Estimated by a model fitted to DFT

Compound  Theory  Remark  Work of separation (WoS) [J/m2]
P63/mmc Zr(0001) on Pnma SrSnO3(001)  ML-r2SCAN+rVV10  this method failed a lab check: work of separation  4.3